Estimates, from a fitted model

Columns: ML-estimated highest phonon frequency [meV]; ML-estimated melting point [K]
Ge6Mn 34.4, 795
FeP2O4 138, 958
ZnAl2O5 95.4, 1926
K3Na6Sc4F21 70.2, 1050
Na2S3Se 52.3, 564
Co0.1Ni0.9Sb3 29.4, 951
Rb2PbF6 63.8, 826
Ba2Zn2O2TeS 78.9, 1516
P4/mnc Cs4CdI6 15.8, 787
Li8Nb2Se3O18 113, 1120
AgBi(TeSe3)2 28.0, 689
P21/c NiHPt2 72.6, 1195
CuSe2Hg 24.6, 935
In0.92NSi0.08 90.3, 1655
C2 MgMnAs2O7 117, 1328
Cu8Ni7O21 76.5, 1196
GeTl2F6 72.1, 680
CrPtO2 88.8, 2035
Mg2As0.1P1.9O7 151, 1502
Sn0.9Pt0.1AlBO4 158, 1360
CdBi2Te4 16.8, 906
Cs2FeCl4 35.5, 812
Pr5HO8 130, 2028
Sr2MnSeO6 95.8, 1574